Crystal, Symmetry, Functional, Result
Zn8Al15VO32, R-3m, ML-r2SCAN, hole eff. mass 25 mₑ
SrYCo4O7, Cmc2_1, ML-r²SCAN+U, hole eff. mass 6 mₑ
B5H4Br2Se4, P2_1/c, ML-r²SCAN+rVV10, hole eff. mass 3 mₑ
TlAuTe, Pbca, "ML-r²SCAN, without spin-orbit coupling, averaged at 300 K, over all directions", avg. mh* 0.4 mₑ
C20H18F2O6, P2/c, ML-r²SCAN+rVV10, hole eff. mass 8 mₑ
Cs3AgS2, R-3c, ML-r²SCAN+rVV10, hole eff. mass 4 mₑ
C4N4S3, Pbcn, ML-r²SCAN+rVV10, hole eff. mass 5 mₑ
ZnHf2Zr3Ta2O16, P1, ML-r2SCAN, hole eff. mass 3 mₑ
CsLa2TaO6, C2/m, ML-r2SCAN, hole eff. mass 5 mₑ
ScBrF2, P2_1/m, ML-r²SCAN+U, hole eff. mass 1.5 mₑ
C17H18Cl2OP, P-1, ML-r²SCAN+rVV10, hole eff. mass 11 mₑ
Tl2HgSnI4, C2/m, ML-r²SCAN+rVV10, hole eff. mass 0.5 mₑ
Cs2K2Ga2Te5, C2/m, ML-r²SCAN+rVV10, hole eff. mass 1.4 mₑ
C7H9N3O2, P-1, ML-r²SCAN+rVV10, hole eff. mass 7 mₑ
YSn4H2Pb2Br13, P-1, ML-r²SCAN+rVV10, hole eff. mass 1.8 mₑ
Ba6BeFeCoN6, I4/mmm, "ML-HSE06 with spin-orbit coupling where it matters, averaged at 300 K, over all directions", direction-averaged hole mass from HSE06 1.8 mₑ
K5Rb5Tl2I4O4, Pbam, ML-r²SCAN+rVV10, hole eff. mass 6 mₑ
Al3PSe3, Pmn2_1, ML-r2SCAN, hole eff. mass 1.1 mₑ
FrKNaBi, C2/c, ML-r²SCAN+rVV10, hole eff. mass 2.0 mₑ
Ge8O13, R-3, ML-r²SCAN+U, hole eff. mass 2.1 mₑ
RbCdScTe3, P-1, ML-r2SCAN, hole eff. mass 0.6 mₑ
Ba3PCl3, Pm-3m, ML-r²SCAN+rVV10, hole eff. mass 0.5 mₑ
Gd3Y2Au15O30, Cmc2_1, ML-r2SCAN, hole eff. mass 4 mₑ
Cs3Cd2At2Cl5, P-1, ML-r²SCAN+rVV10, hole eff. mass 2.1 mₑ
Na3Co2TaO6, C2/m, ML-r²SCAN+U, hole eff. mass 7 mₑ
SrY2S4, Imma, ML-r²SCAN+rVV10, hole eff. mass 1.0 mₑ
Sr2SnCeO6, R-3, ML-r2SCAN, hole eff. mass 2.1 mₑ
Y2Se2O9, Cm, ML-r²SCAN+rVV10, hole eff. mass 6 mₑ
Mg2RuO5, Cmcm, ML-r²SCAN+U, hole eff. mass 3.1 mₑ
La2OTe2, P-43m, ML-r2SCAN, hole eff. mass 0.7 mₑ
Ba4SiAs4, P4_2/nmc, ML-r²SCAN+rVV10, hole eff. mass 0.9 mₑ
Rb3K2InSb2, R-3m, ML-r²SCAN+rVV10, hole eff. mass 1.9 mₑ